Estimates, from a fitted model

# ML-estimated band gap energy [eV]; ML-estimated bulk modulus B [gigapascals]; ML-estimated shear modulus [GPa]; ML-estimated formation enthalpy [eV atom⁻¹]
K2Ce15O32 = 3.17 175 69 -3.6
monoclinic LiCdInSe3 (Cm) = 2.38 40.0 14.9 -0.9
CsInI3 = 1.85 13.0 6.0 -1.1
Sr2CaSO6 = 5.55 106 52 -2.8
EuMnSF = 1.70 61 35.8 -2.4
SiC0.2O0.8 = 3.42 85 57 -1.7
Ba0.63Sr1.37ZnWO6 = 3.61 136 59 -2.7
Ag1.87Li0.13SiS3 = 2.72 53 15.4 -0.54
NaGeSbS4 = 2.27 21.5 11.6 -0.64
FeGa2PbS5 = 1.69 45.3 22.1 -0.76
Er4.95B0.05S7 = 2.66 83 36.4 -2.3
ZnIn1.85Tl0.15S4 = 2.62 59 23.7 -0.8
Sr2NiW0.1Mo0.9O6 = 2.16 146 62 -2.5
Ga3Ag3GeSe8 = 1.87 42.3 18.0 -0.49
Ba1.92Mg0.08AsCrSe5 = 1.13 36.6 20.4 -1.2
Na3BiS3 = 2.06 25.7 14.9 -1.0